formula	space group	system	theory	heat of solution from its element [eV]
Ni	Fm-3m	dilute Ta solute	ML-r2SCAN	-0.98